Estimated by a model fitted to DFT

ML-predicted hybrid DFT (HSE06) predicts that S on O's site next to interstitial Be in α-quartz SiO2 (P3221) has a binding energy of the complex for Fermi level in the middle of the gap (isolated defects minus complex) of 0.11 eV.

ML-predicted hybrid DFT (HSE06) gives the complex formed by Na in an interstitial position and vanadium in an interstitial position in α-alumina (R-3c) a binding energy of the complex for (Na(i)-vanadium(i))³⁺ formed from Na(i)¹⁺ + vanadium(i)²⁺ (isolated defects minus complex) of -0.59 eV.

ML-predicted hybrid DFT (HSE06) gives the Re–Co complex (Re(Al)–Co(i)) in wurtzite aluminum nitride a binding energy of the complex for Fermi level in the middle of the gap (isolated defects minus complex) of 0.18 eV.

ML-hybrid DFT (HSE06) gives the B–Sc complex (B(N)–Sc(B)) in h-boron nitride a binding energy of the complex for neutral defects (isolated defects minus complex) of 0.59 eV.

surrogate hybrid DFT (HSE06) gives the Sb–Te complex (Sb(Ge)–Te(O)) in rutile germanium dioxide (P42/mnm) a binding energy of the complex for (Sb(Ge)-Te(O))²⁺ formed from Sb(Ge)¹⁺ + Te(O)¹⁺ (isolated defects minus complex) of -0.4 eV.

ML-hybrid DFT (HSE06) predicts that the F–S complex (F(N)–S(N)) in wurtzite gallium nitride (P63mc) has a binding energy of the complex for Fermi level at the conduction band minimum (isolated defects minus complex) of 0.69 eV.

surrogate hybrid DFT (HSE06) gives the vacancy–vacancy complex (Vac(Mg)–Vac(Mg)) in rock-salt magnesium oxide a binding energy of the complex for neutral defects (isolated defects minus complex) of 1.71 eV.

ML-hybrid DFT (HSE06) predicts that the B–Cu complex (B(Si)–Cu(i)) in 4H-silicon carbide (P63mc) has a binding energy of the complex for (B(Si)-Cu(i))⁰ formed from B(Si)¹⁻ + Cu(i)¹⁺ (isolated defects minus complex) of 1.47 eV.

estimated hybrid DFT (HSE06) predicts that the Na–Ni complex (Na(La)–Ni(La)) in hexagonal lanthanum oxide (P-3m1) has a binding energy of the complex for (Na(La)-Ni(La))¹⁻ formed from Na(La)⁰ + Ni(La)¹⁻ (isolated defects minus complex) of 0.72 eV.

surrogate hybrid DFT (HSE06) predicts that interstitial H next to interstitial Ni in anatase TiO2 (I41/amd) has a binding energy of the complex for Fermi level at the conduction band minimum (isolated defects minus complex) of 0.15 eV.

ML-estimated hybrid DFT (HSE06) gives Ta on Hf's site next to interstitial Cr in monoclinic HfO2 (P21/c) a binding energy of the complex for (Ta(Hf)-Cr(i))¹⁺ formed from Ta(Hf)¹⁺ + Cr(i)⁰ (isolated defects minus complex) of 0.29 eV.

surrogate hybrid DFT (HSE06) predicts that the Zn–Li complex (Zn(Sn)–Li(i)) in rutile tin dioxide (P42/mnm) has a binding energy of the complex for (Zn(Sn)-Li(i))¹⁻ formed from Zn(Sn)²⁻ + Li(i)¹⁺ (isolated defects minus complex) of 1.45 eV.

ML-predicted hybrid DFT (HSE06) gives the Be–N complex (Be(W)–N(S)) in 2H-tungsten disulfide (P63/mmc) a binding energy of the complex for (Be(W)-N(S))⁰ formed from Be(W)⁰ + N(S)⁰ (isolated defects minus complex) of 0.19 eV.

estimated hybrid DFT (HSE06) predicts that the Ga–In complex (Ga(Zr)–In(Zr)) in monoclinic zirconia has a binding energy of the complex for (Ga(Zr)-In(Zr))²⁻ formed from Ga(Zr)¹⁻ + In(Zr)¹⁻ (isolated defects minus complex) of -0.02 eV.

surrogate hybrid DFT (HSE06) predicts that F on O's site next to Ge on Sr's site in tetragonal SrTiO3 (I4/mcm) has a binding energy of the complex for (F(O)-Ge(Sr))³⁺ formed from F(O)¹⁺ + Ge(Sr)²⁺ (isolated defects minus complex) of 0.08 eV.

surrogate hybrid DFT (HSE06) predicts that the Cl–Mo complex (Cl(S)–Mo(S)) in molybdenite (molybdenum disulfide) (P63/mmc) has a binding energy of the complex for (Cl(S)-Mo(S))¹⁺ formed from Cl(S)¹⁺ + Mo(S)⁰ (isolated defects minus complex) of 0.06 eV.

surrogate hybrid DFT (HSE06) predicts that the Ag–C complex (Ag(La)–C(i)) in rhombohedral lanthanum aluminate has a binding energy of the complex for (Ag(La)-C(i))³⁺ formed from Ag(La)¹⁻ + C(i)⁴⁺ (isolated defects minus complex) of 2.04 eV.

ML-estimated hybrid DFT (HSE06) predicts that the Ge–Na complex (Ge(Ga)–Na(Ga)) in β-gallium oxide (C2/m) has a binding energy of the complex for Fermi level in the middle of the gap (isolated defects minus complex) of 0.97 eV.

ML-estimated hybrid DFT (HSE06) predicts that the Li–Li complex (Li(i)–Li(i)) in CuAu-type In0.5Ga0.5As (an ordered alloy) has a binding energy of the complex for neutral defects (isolated defects minus complex) of -0.29 eV.

surrogate hybrid DFT (HSE06) predicts that the Si–Cr complex (Si(Zn)–Cr(i)) in cubic zinc telluride (ZnTe) (F-43m) has a binding energy of the complex for (Si(Zn)-Cr(i))²⁻ formed from Si(Zn)²⁻ + Cr(i)⁰ (isolated defects minus complex) of 0.71 eV.

ML-predicted hybrid DFT (HSE06) predicts that C on Hf's site next to N on O's site in HfSiO4 (I41/amd) has a binding energy of the complex for Fermi level at the conduction band minimum (isolated defects minus complex) of -0.75 eV.

ML-estimated hybrid DFT (HSE06) gives the Al–Cd complex (Al(Ge)–Cd(Ge)) in diamond-cubic germanium (Fd-3m) a binding energy of the complex for (Al(Ge)-Cd(Ge))³⁻ formed from Al(Ge)¹⁻ + Cd(Ge)²⁻ (isolated defects minus complex) of -0.91 eV.

surrogate hybrid DFT (HSE06) gives Ga on Si's site next to a vacancy of Si in Si2N2O (Cmc21) a binding energy of the complex for Fermi level at the conduction band minimum (isolated defects minus complex) of -1.88 eV.

ML-predicted hybrid DFT (HSE06) gives the Bi–Cu complex (Bi(Si)–Cu(i)) in silicon-I a binding energy of the complex for (Bi(Si)-Cu(i))⁰ formed from Bi(Si)⁰ + Cu(i)⁰ (isolated defects minus complex) of 0.31 eV.

ML-hybrid DFT (HSE06) predicts that the Al–Ge complex (Al(Zr)–Ge(Si)) in tetragonal zirconium silicate (ZrSiO4) (I41/amd) has a binding energy of the complex for (Al(Zr)-Ge(Si))³⁻ formed from Al(Zr)¹⁻ + Ge(Si)²⁻ (isolated defects minus complex) of -0.18 eV.

estimated hybrid DFT (HSE06) predicts that the Co–Na complex (Co(i)–Na(i)) in fluorite calcium fluoride has a binding energy of the complex for (Co(i)-Na(i))⁰ formed from Co(i)¹⁻ + Na(i)¹⁺ (isolated defects minus complex) of 0.93 eV.

estimated hybrid DFT (HSE06) predicts that the Be–Ge complex (Be(B)–Ge(B)) in c-boron arsenide has a binding energy of the complex for Fermi level at the conduction band minimum (isolated defects minus complex) of 0.44 eV.

estimated hybrid DFT (HSE06) predicts that the W–N complex (W(Be)–N(i)) in wurtzite beryllium oxide (P63mc) has a binding energy of the complex for (W(Be)-N(i))³⁻ formed from W(Be)⁰ + N(i)³⁻ (isolated defects minus complex) of 2 eV.

ML-estimated hybrid DFT (HSE06) gives interstitial Na next to interstitial O in HfZrO4 (Pc) (an ordered alloy) a binding energy of the complex for (Na(i)-O(i))¹⁻ formed from Na(i)¹⁺ + O(i)²⁻ (isolated defects minus complex) of 0.72 eV.

estimated hybrid DFT (HSE06) gives the B–Be complex (B(Si)–Be(Si)) in beta-silicon nitride a binding energy of the complex for (B(Si)-Be(Si))⁰ formed from B(Si)⁰ + Be(Si)⁰ (isolated defects minus complex) of 0.95 eV.

ML-estimated hybrid DFT (HSE06) gives Au on Si's site next to Sb on Si's site in zinc-blende SiGe (F-43m) (an ordered alloy) a binding energy of the complex for (Au(Si)-Sb(Si))¹⁻ formed from Au(Si)²⁻ + Sb(Si)¹⁺ (isolated defects minus complex) of 0.55 eV.

surrogate hybrid DFT (HSE06) predicts that the Li–O complex (Li(C)–O(C)) in cubic carbon (C) (Fd-3m) has a binding energy of the complex for (Li(C)-O(C))²⁻ formed from Li(C)²⁻ + O(C)⁰ (isolated defects minus complex) of 5.62 eV.